Estimates, from a fitted model

# ML-estimated volume per atom [Å³]; ML-estimated melting point [K]; ML-estimated bulk modulus [gigapascals]; ML-estimated thermal conductivity [W m⁻¹ K⁻¹]
La0.2Ce0.8Ni1.712As2 = 17.49 1580 101 5.0
V2Ba3Na2Br4O7 = 21.0 1193 33.7 1.37
ScIrSi0.7Ge0.3 = 15.93 2177 178 4.55
MnK2S3O11 = 13.81 915 36.6 1.87
ZrAgS2 = 20.0 1504 74 2.88
TiV3Co3NO9 = 10.54 1640 168 3.00
NaH2SNO3 = 11.25 617 24.9 1.25
Gd5Sb4 = 28.4 2059 67 1.67
K3InMo2.4Te1.6O15 = 15.91 1134 43.4 1.48
Re2K2ClF9 = 16.44 715 26.3 1.16
AgSn2Br5 [C2/c] = 29.6 554 19.1 0.391
CuTi8C12I2N4 = 13.04 1764 92 11.2
Hf7Na2Cl18 = 23.8 1029 30.9 1.57
CuTl3 = 24.2 505 38.9 22.3
Sc2As4C2ClO17 = 14.91 1086 43.1 3.09
InH12I(Y2Cl)2 = 14.88 932 33.2 1.76